At the ML-r2SCAN+rVV10 level, orthorhombic InSnSiP in Pmn2_1 shows a predicted bandgap energy of 0.78 eV.